Neural-network predictions for real and hypothetical materials (not simulated directly)

ML-r²SCAN+U run on orthorhombic Al4Co3Ti5O16 in Cmcm (remark: without LO-TO splitting) finished: ω_max(Γ) = 792 cm⁻¹
ML-r²SCAN+U run on triclinic CdMnO3 in P1 (remark: without LO-TO splitting) finished: ω_max(Γ) = 695 cm⁻¹
ML-r²SCAN+U run on triclinic CaPb4Si5O15 in P-1 (remark: without LO-TO splitting) finished: ω_max(Γ) = 1086 cm⁻¹
ML-DFT (r2SCAN) run on MnFe3Si6Ir6 in P21/m (remark: without LO-TO splitting) finished: ω_max(Γ) = 452 cm⁻¹